# Predictions of a model fitted to DFT for real and hypothetical materials

| formula | symmetry | case | theory | remark | result |
|---|---|---|---|---|---|
| Se2Br | Pnma | - | ML-HSE06 | - | estimated E_gap 1.6 eV |
| amorphous As17Ba5Ge9Se69 | - | - | ML-r2SCAN+rVV10 | a learned potential made the glass | ΔE_form -0.2 eV/atom |
| BaLa5Bi6 | C2/m | Ba interstitial migration, path: the easiest | ML-r2SCAN+rVV10 on a learned potential's paths | - | migration energy barrier 0.6 eV |
| In0.625Ga0.375As0.6875P0.3125–Al0.5625Ga0.4375As0.4375Sb0.5625 heterointerface, strained to InP (001) | - | - | ML-HSE06 + spin-orbit coupling | this method failed a lab check | barrier height for electrons going from In0.625Ga0.375As0.6875P0.3125 to Al0.5625Ga0.4375As0.4375Sb0.5625 1.0 eV |
| Bi2BeSiO6 | R3 | - | ML-r²SCAN | - | hole effective mass m_p* 2.1 mₑ |
| SmSeH(101) (P4/nmm) covered by tetragonal Cu2ZnGeSe4(001), fit 2 | - | - | ML-r2SCAN+rVV10 with HSE06 band edges | 4f levels left out | barrier height for holes going from Cu2ZnGeSe4 to SmSeH 0.6 eV |
| tetragonal CdZnTe2(001) [zincblende (100)] covered by cubic ScS(100) | - | - | ML-r2SCAN+rVV10 with HSE06 band edges | this method failed a lab check | barrier height Φ_Bn 0.2 eV |
| Ru3B | Pnma | (110) surface | ML-r²SCAN | - | specific surface energy 2.7 J/m² |